Rough figures, taken from calculations and perturbed at random

crystal  space group  system  functional  remark  result
monoclinic HfO2  -  single F atom replacing O as a nearest neighbour of Zr substituting for Hf  approximate HSE06  -  ε(+1/0) referenced to the valence band edge 5.1 eV
ZnS  F-43m  0 state of mobile interstitial Ar, zinc-blende  approximate HSE06  The lowest form's or the saddle's largest moves, in the smaller cell and then in HSE06, add up to over 0.8 Å, so HSE06's value is less sure  diffusion barrier (in all three dimensions) 0.27 eV
wurtzite AlN  -  Mg_Al-V_N pair  approximate HSE06  -  binding energy for Mg_Al(-1) + v_N(+3) → Mg_Al–v_N(+2) 2.25 eV
alpha-Al2O3  R-3c  Y in place of one Al atom beside C at an O site  approximate HSE06  C_O–Y_Al(+6) may not be converged; the host may rearrange around C_O–Y_Al(+6); C_O(+6) may not be converged  complex binding energy for total charge +6 0.6 eV
diamond cubic Si  Fd-3m  Li_i interstitial beside In at a Si site  approximate HSE06  -  binding energy (positive if they attract) (Fermi level at the conduction band's bottom) 0.54 eV
Hf0.5Zr0.5O2 in hafnia's polar orthorhombic form, with Hf and Zr in alternate (001) planes  -  Y on Hf's site next to interstitial H  approximate HSE06  -  binding energy (positive if they attract) (Y_Hf(0) + H_i(+1) → Y_Hf–H_i(+1)) 0.46 eV
zinc-blende ZnSe  -  Be(Zn) diffusing via V(Zn) in the -2 charge state  approximate HSE06  -  migration barrier (in all three dimensions) 1.72 eV
zinc-blende BAs  -  As on the B site next to the B vacancy  approximate HSE06  -  fixed-charge binding energy for As_B(+1) + v_B(-1) → As_B–v_B(0) 2.01 eV
beta-Si3N4  P63/m  first-neighbour pair formed by a single Si atom replacing N and the Al_Si substitutional defect  approximate HSE06  -  thermodynamic charge transition level (0/-2) from the valence band 3.93 eV
germanium  -  B replacing a Ge atom paired with substitutional Si on the Ge sublattice  approximate HSE06  -  E_B (neutral) -0.03 eV
zinc-blende GaAs  F-43m  S_As-Si_Ga pair  approximate HSE06  -  location of ε(+1/0) above the valence band edge 1.07 eV
α-quartz SiO2  P3221  one F atom in an interstitial position in the first coordination shell of a single P atom replacing Si  approximate HSE06  P_Si–F_i(0) is lower with its parts further apart; F_i can rearrange into a lower defect  binding energy for E_F pinned at mid-gap 1.77 eV
Co  P63/mmc  Ga_Co + V_Co complex, hcp  approximate r2SCAN  -  rate-limiting migration barrier (in all three dimensions) 0.68 eV
rutile TiO2  -  interstitial Na atom in the +1 charge state  approximate HSE06  -  activation energy for migration (along [0 0 1]) 0.19 eV
YF3  -  interstitial Be atom in the +2 charge state, orthorhombic  approximate r2SCAN  -  hopping barrier for long-range diffusion (along [0 1 0]) 0.86 eV
4H-SiC  P63mc  single B atom replacing C and P on the Si sublattice on neighbouring sites  approximate HSE06  -  transition level above valence band (+1/0) 0.05 eV